Within ML-r2SCAN, GaN(0001) covered by AuCu is found to have an energy per unit interface area of 1.37 J/m2.
GaSb(110) covered by Ti3Ir was studied in ML-r2SCAN, where its energy per unit interface area equals 0.36 J/m2.
InAlAs2(001) covered by ScP was studied in ML-r2SCAN, where its energy per unit interface area equals 0.65 J/m2.
BP(001) covered by YIn was studied in ML-r2SCAN, where its energy per unit interface area equals 0.09 J/m2.
AlN(0001) covered by V3Ge was studied in ML-r2SCAN, where its energy per unit interface area equals 2.39 J/m2.
Within ML-r2SCAN, AlGaAs2(110) covered by Au2Pb is found to have an energy per unit interface area of 0.56 J/m2.
GaN(10-10) covered by BePd was studied in ML-r2SCAN, where its energy per unit interface area equals 1.04 J/m2.
Within ML-r2SCAN, H-terminated diamond(111) covered by ZrZn2 is found to have an energy per unit interface area of 0.42 J/m2.
Within ML-r2SCAN, AlGaN2(0001) covered by Sc5Sn3 is found to have an energy per unit interface area of -0.10 J/m2.
Within ML-r2SCAN, IrO2 on InP(001) is found to have an energy per unit interface area of -2.13 J/m2.
Within ML-r2SCAN, Ta3Sn on AlGaN2(000-1) is found to have an energy per unit interface area of 0.40 J/m2.
Within ML-r2SCAN, GaN(000-1) covered by ScRh is found to have an energy per unit interface area of 1.29 J/m2.
BP(110) covered by HfGa3 was studied in ML-r2SCAN, where its energy per unit interface area equals 1.59 J/m2.
Within ML-r2SCAN, ErGa3 on InAlAs2(001) is found to have an energy per unit interface area of -0.02 J/m2.
Within ML-r2SCAN, AlGaN2(000-1) covered by ZrC is found to have an energy per unit interface area of -0.12 J/m2.
Ga2AsP(110) covered by WNi4 was studied in ML-r2SCAN, where its energy per unit interface area equals 0.70 J/m2.
Within ML-r2SCAN, ZnO(0001) covered by Fe5Si3 is found to have an energy per unit interface area of 1.42 J/m2.
AlGaSb2(110) covered by MgGa2 was studied in ML-r2SCAN, where its energy per unit interface area equals 0.54 J/m2.
Within ML-r2SCAN, ZnO(0001) covered by LaNi3 is found to have an energy per unit interface area of -3.53 J/m2.
Within ML-r2SCAN, Ga2AsSb(110) covered by PtGe2 is found to have an energy per unit interface area of 0.50 J/m2.
AlGaAs2(001) covered by CrB was studied in ML-r2SCAN, where its energy per unit interface area equals 2.31 J/m2.
ZnO(10-10) covered by Ti2N was studied in ML-r2SCAN, where its energy per unit interface area equals -1.74 J/m2.
Within ML-r2SCAN, Cd2SeTe(001) covered by Ir is found to have an energy per unit interface area of 1.48 J/m2.
GaN(000-1) covered by BaSi was studied in ML-r2SCAN, where its energy per unit interface area equals 0.91 J/m2.
Within ML-r2SCAN, β-Ga2O3(100) covered by OsO2 is found to have an energy per unit interface area of 1.05 J/m2.
AlAs(110) covered by LaPt5 was studied in ML-r2SCAN, where its energy per unit interface area equals 0.36 J/m2.
Si(100) covered by CaMg2, with segregated Te was studied in ML-r2SCAN, where its energy per unit interface area equals -0.15 J/m2.
InAlP2(001) covered by GdSi2 was studied in ML-r2SCAN, where its energy per unit interface area equals -0.53 J/m2.
Ru2B3 on Ge(110) was studied in ML-r2SCAN, where its energy per unit interface area equals 1.15 J/m2.
Ga2AsSb(110) covered by PdCoO2 was studied in ML-r2SCAN, where its energy per unit interface area equals -1.79 J/m2.
Within ML-r2SCAN, Nb3Ir on InAs(001) is found to have an energy per unit interface area of 0.76 J/m2.
CdTe(001) covered by PtGa2 was studied in ML-r2SCAN, where its energy per unit interface area equals 0.73 J/m2.